Estimates, from a fitted model

Columns: ML-estimated energy gap [electron-volts]; ML-estimated formation enthalpy [eV atom⁻¹]
Cs2HfBr6 | 4.20 -1.98
Ba4.5Ca0.5In4Te4S7 (Imm2) | 2.22 -1.50
AgGaGe4.75Sn0.25Se12 | 1.78 -0.39
Al0.1Cd0.95Sb0.05Te0.9 | 1.41 -0.48
Hf0.5C0.5Cl4 | 4.87 -1.17
GaAs0.95Sb0.05 | 1.24 -0.39
Mg3Fe4P6O24 | 2.58 -2.47
Tl2NiC4O4 | 2.59 -0.60
Li2SrSnO4 | 4.47 -2.40
Dy0.98Nd0.02OSbS2 | 1.27 -1.84
H8AuC2N4ClO2 | 3.24 -0.35
Er2ZnSe4 | 1.89 -1.73
Y0.6Gd0.4Al3B4O12 | 6.93 -3.20
GdInMg2Te5 | 1.31 -1.01
NSI | 2.47 0.41
CdTe0.5S0.5 | 1.66 -0.62
ZnHN | 3.06 -0.26
Sb2S0.6Se2.4 | 1.20 -0.26
Ag2Ga2GeSe6 | 1.96 -0.49
Ta11(NiBr6)5 | 0.90 -0.94
Ba0.98La0.02TiO3 | 3.25 -3.46
Pb0.95Ca0.05MoO3 | 0.97 -1.75
Na3WBrO4 (P4/nmm) | 4.79 -2.19
CuNb4O11 | 1.72 -2.62
Zr2TiBr6 | 0.95 -1.49
Fe0.15Hg3Mg0.85Te4 (I-42m) | 0.47 -0.32
Cd2In4Sn3Bi2Te14 | 0.58 -0.34
LiSrN | 1.41 -0.60
BaY2S4 | 2.95 -2.46
CsPbBr2.63Cl0.37 | 2.41 -1.45
LiGa0.2In0.8Te2 | 1.78 -0.70
KGdGeS4 | 3.29 -1.46